Machine-learning estimates, not calculations

ML-r2SCAN+rVV10 run on P-3m1 Ge2As2Te5(0001) on I4/m Ga2Te5(100) finished: separation work = 0.24 J m⁻²
ML-r2SCAN+rVV10 run on I4/mcm Mo5Si3(110) on Pnma NiSi(011) finished: separation work = 3.56 J m⁻²
ML-r2SCAN+rVV10 run on P63/mmc Mg(0001) on P-3m1 MgO2H2(0001) (remark: this method failed a lab check: work of separation) finished: separation work = 0.28 J m⁻²
ML-r2SCAN+rVV10 run on InGaSb2(100) [P-4m2] [zincblende (110)] on Cu2GeSe3(010) [Cc] finished: separation work = 0.66 J m⁻²